Estimates for ideal, clean interfaces

According to surrogate r²SCAN+rVV10, the Fm$\bar{3}$m KH (100)/P$\bar{4}$m2 AlGaAs$_{2}$ (100) [zincblende (110)] interface has a work per unit area to separate the interface into two free surfaces of 0.4 J/m².
At the surrogate r²SCAN+rVV10 level, the P4/mmm FePd (001)/Fm$\bar{3}$m MgO (100) interface (remark: this method failed a lab check: work of separation) shows a work per unit area to separate the interface into two free surfaces of 1.6 J/m².